AgTi on amorphous HfO2 | ML-r2SCAN meta-GGA (remark: a learned potential made the glass) | ideal work of separation with unrelaxed surfaces: 2.24 J/m2
interface between largely disordered AlCd and amorphous zirconia, with 4.5 O/nm² at the interface | ML-r2SCAN meta-GGA (remark: a learned potential made the glass) | ideal work of separation with unrelaxed surfaces: 3.60 J/m2
interface between BaCo and amorphous alumina | ML-r2SCAN meta-GGA (remark: a learned potential made the glass) | ideal work of separation with unrelaxed surfaces: 1.94 J/m2
interface between crystalline CuC and amorphous alumina, with 4.5 O/nm² at the interface | ML-r2SCAN meta-GGA (remark: a learned potential made the glass) | ideal work of separation with unrelaxed surfaces: 2.27 J/m2
interface between Be3Zn and amorphous silica | ML-r2SCAN meta-GGA (remark: a learned potential made the glass) | ideal work of separation with unrelaxed surfaces: 1.40 J/m2
interface between Ga3Ir and amorphous zirconia | ML-r2SCAN meta-GGA (remark: a learned potential made the glass) | ideal work of separation with unrelaxed surfaces: 0.99 J/m2
interface between AuBe and amorphous alumina | ML-r2SCAN meta-GGA (remark: a learned potential made the glass) | ideal work of separation with unrelaxed surfaces: 2.15 J/m2
interface between TaZr and amorphous silica | ML-r2SCAN meta-GGA (remark: a learned potential made the glass) | ideal work of separation with unrelaxed surfaces: 2.91 J/m2